Q: What does ML-DFT-r2SCAN give for Ba3In2(SO3)6 (R-3c)?
A: The r2SCAN gap without the coupling is 4.1 eV.

Q: What does ML-DFT-r2SCAN give for YZnB5O10 (P2_1/c)?
A: The r2SCAN gap without the coupling is 5.9 eV.

Q: What does ML-DFT-r2SCAN give for Ag2SeS3 (Cc)?
A: The r2SCAN gap without the coupling is 1.5 eV.

Q: What does ML-DFT-r2SCAN give for PbYInCl6 (lead yttrium indium chloride) (P-31c)?
A: The r2SCAN gap without the coupling is 3.7 eV.

Q: What does ML-DFT-r2SCAN give for CdAl2SnAs4 (cadmium aluminum tin arsenide) (I-4)?
A: The r2SCAN gap without the coupling is 1.1 eV.

Q: What does ML-DFT-r2SCAN give for Ba4H4RhC4SeO2 (F222)?
A: The r2SCAN gap without the coupling is 0.8 eV.

Task: estimate the ML-DFT-r2SCAN result for Cs2HfIBr5 (I4mm).
Answer: r2SCAN gap without the coupling 3.0 eV

Task: estimate the ML-DFT-r2SCAN result for ZnMgS2 (zinc magnesium sulfide) (R3m).
Answer: r2SCAN gap without the coupling 3.1 eV